Machine-learning estimates, not calculations

Fm-3m YSe(100) deposited on I4/mmm TaNi2(001) | ML-r2SCAN+rVV10 | ideal work of separation 2.14 J m⁻²
C2/m NbAs2(20-1) on Pnma PdSi(011) | ML-r2SCAN+rVV10 | ideal work of separation 1.9 J m⁻²
Pbcn Mo2C(101) deposited on Pmn21 Cu3AsS4(010) | ML-r2SCAN+rVV10 (remark: this method failed a lab check: work of separation) | ideal work of separation 3.21 J m⁻²
P63/mmc Na3P(10-10) deposited on R-3m YOF(0001) | ML-r2SCAN+rVV10 | ideal work of separation 0.31 J m⁻²